Machine-learning estimates, not calculations

With ML-predicted r²SCAN+rVV10, we obtain for ZrN(100) (Fm-3m) on an Ag2GeO3(001) (P2_12_12_1) substrate (remark: this method failed a lab check: work of separation) a work of separation of 2.1 J/m². With ML-predicted r²SCAN+rVV10, we obtain for Mo2B(211) (I4/mcm) on a MoGe2(001) (Pnma) substrate a work of separation of 4 J/m². Calculations on C2/c Pd5B2(201) on Pm-3m TbZn(111) with ML-predicted r²SCAN+rVV10 yield a work of separation of 3.6 J/m². With ML-predicted r²SCAN+rVV10, we obtain for NiAl(110) (Pm-3m) on a Co2MnGe(110) (Fm-3m) substrate a work of separation of 4.2 J/m². Calculations on CuAl2(101) (I4/mcm) on a BaTe3(101) (P-42_1m) substrate with ML-predicted r²SCAN+rVV10 (remark: this method failed a lab check: work of separation) yield a work of separation of 1.1 J/m². With ML-predicted r²SCAN+rVV10, we obtain for IrF3(01-12) (R-3c) on a LaFeO3(110) (Pnma) substrate a work of separation of 2.1 J/m². With ML-predicted r²SCAN+rVV10, we obtain for CuTe(001) (Pmmn) on a CdCN2(11-20) (R-3m) substrate (remark: this method failed a lab check: work of separation) a work of separation of 0.4 J/m². With ML-predicted r²SCAN+rVV10, we obtain for Mo3B2(100) (P4/mbm) on a LaInO3(001) (Pnma) substrate (remark: this method failed a lab check: work of separation) a work of separation of 2.9 J/m². Calculations on Bi2Ru2O7(110) (Fd-3m) on a LaPd3(110) (Pm-3m) substrate with ML-predicted r²SCAN+rVV10 yield a work of separation of 2.4 J/m². With ML-predicted r²SCAN+rVV10, we obtain for Zr5Si3(10-10) (P6_3/mcm) on a Ge(110) (Fd-3m) substrate (remark: this method failed a lab check: work of separation) a work of separation of 3.2 J/m². Calculations on Sn(100) (I4_1/amd) on a K3Sb(10-11) (P6_3/mmc) substrate with ML-predicted r²SCAN+rVV10 (remark: this method failed a lab check: work of separation) yield a work of separation of 0.6 J/m². Calculations on GeSe(001) (Pnma) on a BaF2(110) (Fm-3m) substrate with ML-predicted r²SCAN+rVV10 yield a work of separation of 0.2 J/m². With ML-predicted r²SCAN+rVV10, we obtain for GdSb(100) (Fm-3m) on a Nb2B3(111) (Cmcm) substrate a work of separation of 2.2 J/m². Calculations on P63/mmc Mg(0001) on Pm-3m Fe4N(100) with ML-predicted r²SCAN+rVV10 yield a work of separation of 2.5 J/m². With ML-predicted r²SCAN+rVV10, we obtain for InTaO4(110) (P2/c) on a Zr3GeO8(001) (I-42m) substrate a work of separation of 1.4 J/m². With ML-predicted r²SCAN+rVV10, we obtain for ThRh3(100) (Pm-3m) on a MgAu(100) (Pm-3m) substrate a work of separation of 3.7 J/m².